Output of a DFT surrogate for possibly hypothetical materials (not calculations)

We ran ML-r2SCAN with HSE06 band edges on N on the Se site (N_Se) in rhombohedral ordered ZnSe0.25S0.75 in R3m (growth conditions giving the lowest defect formation energy) (remark: further charges may be stable) and found that its ΔHf (EF = E_VBM + Eg/2) is 1.21 eV.
We ran ML-r2SCAN with HSE06 band edges on antisite O on the Sb sublattice (O_Sb) in rhombohedral antimony sesquioxide in R-3c (growth conditions giving the lowest defect formation energy) (remark: further charges may be stable) and found that its ΔHf (EF = E_VBM + Eg/2) is 2.72 eV.
When Zn on the Mg site (Zn_Mg) in orthorhombic LaMg2NbN4 in Pmn21 (growth conditions giving the lowest defect formation energy) is calculated with ML-r2SCAN with HSE06 band edges (remark: further charges may be stable), the ΔHf (EF = E_VBM + Eg/2) is 0.59 eV.
When interstitial Ni (Ni_i) in trigonal Ca3Al3Ge2TaO14 in P321 is calculated with an ML model of the study of a defect (r2SCAN, against HSE06's band edges) (remark: further charges may be stable), the ΔHf of the defect at EF = E_VBM + Eg/2 in its most favorable growth limit is 1.74 eV.
When Ir on the Cu site (Ir_Cu) in monoclinic Cu2ZnSiSe2S2 in C2 is calculated with an ML model of the study of a defect (r2SCAN, against HSE06's band edges) (remark: further charges may be stable), the ΔHf of the defect at EF = E_VBM + Eg/2 in its most favorable growth limit is 3.41 eV.
When interstitial N in Ti3Cd3W2O15 in C2/m is calculated with an ML model of the study of a defect (r2SCAN, against HSE06's band edges, with one trapped carrier's self-interaction removed) (remark: further charges may be stable), the ΔHf of the defect at EF = E_VBM + Eg/2 in its most favorable growth limit is 4.27 eV.
When an O vacancy (V_O) in monoclinic CH4LiO3P in P21/c (growth conditions giving the lowest defect formation energy) is calculated with ML-r2SCAN with HSE06 band edges (remark: further charges may be stable), the ΔHf (EF = E_VBM + Eg/2) is 1.40 eV.
When interstitial Al (Al_i) in orthorhombic Cs4PdTe2Cl2 in Cmmm is calculated with an ML model of the study of a defect (r2SCAN+rVV10, against HSE06's band edges) (remark: further charges may be stable), the ΔHf of the defect at EF = E_VBM + Eg/2 in its most favorable growth limit is 3.01 eV.